Estimates, from a fitted model

# ML-estimated Young's modulus [GPa]; ML-estimated Debye θ [K]; ML-estimated volume per atom [Å³]; ML-estimated formation enthalpy [eV/atom]
TiCrSb 142 333 17.27 -0.39
Ga5Co4Pt 164 353 12.52 -0.39
Nb0.1Ta0.9N0.99 508 509 10.80 -1.20
EuScMn6Sb2Pd8 108 240 17.05 -0.63
Cd0.53Mo0.47 153 293 18.10 0.19
Ti3Si0.74Ge0.26C2 326 758 12.05 -0.90
Lu3Si 98 223 24.9 -0.55
CrZn3 141 371 14.25 -0.06
tetragonal Cr3B2 [P4/mbm, #127] 462 828 9.29 -0.38
HfZrTaTiVC5 437 602 11.31 -0.87
Zr0.05W0.95C 600 628 10.57 -0.21
Hf2Fe2O7 235 479 11.11 -2.85
Ti0.21Nb0.79C 498 818 10.87 -0.80
orthorhombic BaSrSb2O7 [Immm, #71] 183 448 14.18 -2.38
Zr12H8CoO2 156 384 13.52 -0.92
CdH4Se5N6 19.5 188 16.65 0.17
Ca0.97Ni0.03 19.9 229 43.3 -0.04
Gd2Cr4Mn3C4 210 456 12.28 -0.28
GaSn7 47.5 185 26.5 -0.04
V4P2Rh2S9 117 360 16.46 -0.88
Ni0.2Co0.8 220 454 11.07 -0.02
cubic GaFe3B [Pm-3m, #221] 225 444 10.89 -0.20
Cs2TeC2 20.6 128 33.5 -0.30
Ti6AlGeN4 302 677 11.72 -1.48